Source of all values: a machine-learned model estimating the named method's output, not calculations or measurements. Some random noise has been added.

With the ML-HSE06 functional, the defect binding energy (pair and separate parts all uncharged, positive means bound) for SiGe, ordered as zinc blende (the real alloy is random) with one F atom in place of a host Si atom sitting right next to a single Zn interstitial works out to 3.4 eV.
Method: ML-HSE06; property: trap binding energy (last interstitial only, all species neutral, positive if trapped); structure: an interstitial B atom held at the Be2V complex in silicon; value: 4.1 eV.
The entry for an interstitial Fe atom immediately neighbouring the vanadium-on-Si substitution in SiGe (F-43m) records the ML-HSE06 neutral binding energy (referenced to the two isolated neutral defects, positive if pairing is favoured) as 1.4 eV.
At the ML-HSE06 level, the attachment energy (one extra neutral interstitial joining a neutral cluster, positive if bound) for an extra F atom between lattice sites bound to a single Bi2V defect in Si is about 2.34 eV.
